Au3Ga4LaO12 (Im-3, cubic), at 300 K; ML-r2SCAN; isochoric volumetric heat capacity 2.93 MJ/(m³ K)
Ni2InAlS5 (P-3m1); ML-r²SCAN+rVV10; crystal binding energy relative to isolated atoms 4.27 eV atom⁻¹
Mn3ZnFe9Pd19 (Pnma); ML-r2SCAN; rms band velocity at the Fermi level 3.95 ×10⁵ m/s
CuS2Tm (Pnma, orthorhombic); ML-r²SCAN shifted to the HSE06 gap; 589 nm birefringence 0.148
Ho3Ga3Re3Pt4 (P1); ML-r2SCAN (remark: 4f moments left out); total magnetic moment per atom 0.000 Bohr magnetons per atom
CsCl-type HoMg (100)/CuAu-I-type MnPt (101); ML-r²SCAN+rVV10; work function difference (HoMg minus MnPt) -1.94 eV
HfPt3Rh (Cmcm, orthorhombic); ML-r2SCAN; estimated band gap with SOC 0.00 eV
TaGa2 (Fd-3m); ML-r2SCAN; Debye temperature θD from the average phonon frequency 299 K
TiZn2Si (P4/mmm); ML-r2SCAN; calculated density 6.06 g/cc
AgGe5Mg2 (I-42m, tetragonal); ML-r2SCAN; total DOS at the Fermi energy calculated with SOC 0.325 per eV per atom
Co3TiZn4 (P4/mmm, tetragonal); ML-r2SCAN; TD 401 K
CuDyGe2Mn (I-4m2, tetragonal); ML-r2SCAN (remark: 4f moments left out); d ln M/d ln V 0.65